Estimated by a model fitted to DFT

ML-predicted HSE06 gives one Ge atom in place of a host Ga atom and one Li atom in an interstitial position on neighbouring sites in wurtzite GaN (remark: shallow levels aren't counted) a +2/0 level below the conduction band minimum of 0.01 eV. ML-estimated HSE06 gives the V_Hf-Na_i pair in polar orthorhombic HfO2 (remark: shallow levels aren't counted) a +1/0 thermodynamic level below the CBM of 4.66 eV. ML-estimated HSE06 predicts that O on C's site next to S on C's site in β-SiC (remark: shallow levels aren't counted) has a depth of the +4/+2 level below the CBM of 1.53 eV. estimated HSE06 predicts that interstitial Cl next to interstitial Li in diamond cubic Si in Fd-3m (remark: shallow levels aren't counted) has a ε(+2/+1) measured down from the conduction band edge of 0.47 eV. ML-estimated HSE06 predicts that S at an O site beside a Cd_Ga substitution in β-Ga2O3 (remark: shallow levels aren't counted) has a transition level below conduction band (+5/+3) of 2.84 eV. ML-predicted HSE06 gives Be in place of one Si atom paired with Mg at a Si site in β-Si3N4 (remark: shallow levels aren't counted) a 0/-1 transition level relative to the CBM (downward) of 4.92 eV. ML-estimated HSE06 predicts that substitutional F on the Ge site paired with Sb occupying one Si site at nearest-neighbour distance in zinc-blende SiGe (an ordered alloy) (remark: shallow levels aren't counted) has an energy of the +1/0 transition below the conduction band bottom of 0.65 eV. estimated HSE06 predicts that a complex of Sn substituting for Si and one Be atom in an interstitial position at nearest-neighbour separation in orthorhombic Si2N2O (remark: shallow levels aren't counted) has a charge transition level (+2/0) below the conduction band minimum of 3.74 eV.